## Ta₈Nb₇V (space group Pmmn)
ML-r²SCAN results
E-modulus: 142 GPa

## Li₅CaZr₃NbN₈ (space group P4/mnc)
ML-r²SCAN results
E-modulus: 271 GPa

## CaAuGe (space group Imm2)
ML-r²SCAN results
E-modulus: 105 GPa

## Ca₅MgTa₂Ge₂N₁₀ (space group P2₁2₁2₁)
ML-r²SCAN results
E-modulus: 152 GPa

## Sr₄BaO₅ (space group I4/m)
ML-r²SCAN+rVV10 results
E-modulus: 137 GPa

## La₆VGa₆Te₁₇ (space group Pm)
ML-r²SCAN+D4 results
E-modulus: 54 GPa

## B₃SeS₂I₇F₂ (space group P1̄)
ML-r²SCAN+rVV10 results
E-modulus: 13.3 GPa

## Mg₁₄NiAl (space group P3)
ML-r²SCAN results
E-modulus: 61 GPa